None of the values below was calculated or measured; each is a machine-learned estimate of what the named method would yield. Some random noise has been added.

Turning to a vacancy whose nearest neighbours include two Al and one Be in diamond cubic Si (Fd-3m), the surrogate hybrid DFT (HSE06) total binding energy (fully separated minus clustered, neutral charge states throughout) amounts to 3.8 eV.
The binding energy (positive if they attract) (between neutral defects) for Co on Si's site next to interstitial Mo in diamond cubic Si (Fd-3m), according to surrogate hybrid DFT (HSE06), is 2.0 eV.
For the gold interstitial complexed with a titanium substitutional in diamond-cubic Ge, we find the surrogate hybrid DFT (HSE06) pairing energy (isolated defects minus complex) for neutral defects to be about 2.2 eV.
For a system consisting of a dopant-vacancy complex of composition Be3BV in silicon, the surrogate hybrid DFT (HSE06) total complex binding energy (summed formation energies of the neutral constituents minus that of the neutral cluster) is about 5.1 eV.
With surrogate hybrid DFT (HSE06), the pairing energy for neutral pair from neutral constituents (isolated defects minus complex) for substitutional fluorine next to iron at an interstitial site in diamond cubic elemental silicon is 2.4 eV.
[surrogate hybrid DFT (HSE06)] The Eb (neutral defects, > 0 is attractive) for the complex formed by a S substitutional and an Al interstitial defect (S_Si–Alᵢ) in diamond cubic Si is about 1.71 eV.
As for Se on Ge's site next to interstitial Zn in zinc-blende SiGe (F-43m, an ordered alloy), the binding energy (positive if bound) for neutral pair from neutral constituents with surrogate hybrid DFT (HSE06) comes out at about 1.7 eV.
Note on a pair made of a substitutional carbon impurity and a substitutional tellurium impurity (CSi–TeSi) in diamond cubic Si (Fd-3m): binding energy (neutral defects, > 0 is attractive) with surrogate hybrid DFT (HSE06) is 0.89 eV.
The predicted E$_{bind}$ for neutral pair from neutral constituents (isolated defects minus complex) for a carbon–tin defect pair (C$_\text{i}$–Sn$_\text{Si}$) in diamond cubic Si, using surrogate hybrid DFT (HSE06), is 0.47 eV.
Our surrogate hybrid DFT (HSE06) estimate of the binding energy of the complex (neutral defects, energy released on pairing) for the F-H pair (F<sub>Ge</sub>–H<sub>i</sub>) in zincblende SiGe (ordered alloy) is 2.6 eV.
With surrogate hybrid DFT (HSE06), the interstitial trapping energy for the dopant-decorated vacancy Al4V in diamond cubic Si (Fd-3m) after capturing an interstitial Cl atom (remark: all defects neutral) is about 5.45 eV.
The surrogate hybrid DFT (HSE06) value of the binding energy of the complex (energy released on pairing) for neutral pair from neutral constituents for Na on Ge's site next to W on Ge's site in zinc-blende SiGe (F-43m, an ordered alloy) is about 1.26 eV.
We consider Ge containing the Zr_i defect attached to the dopant-decorated vacancy Se2V, for which the surrogate hybrid DFT (HSE06) interstitial binding energy (relative to the existing neutral cluster and a distant neutral interstitial, positive if bound) is about 2.7 eV.
Note that the surrogate hybrid DFT (HSE06) stepwise interstitial binding energy for a vacancy decorated with four As on adjacent substitutional sites in Si (silicon) with the S interstitial attached (remark: all defects neutral) is 0.96 eV.
Using surrogate hybrid DFT (HSE06), we find that the vacancy-dopant cluster binding energy (amount by which the neutral cluster lies below all its isolated neutral parts) for the dopant-decorated vacancy Te2ZnV in diamond-cubic Ge (Fd-3m) is 5.86 eV.
Surrogate hybrid DFT (HSE06) | the Hf_Si-Zr_Ge complex in zinc-blende SiGe (F4̄3m, ordered alloy structure) | binding energy of the complex (neutral defects, > 0 is attractive) | 2.15 eV
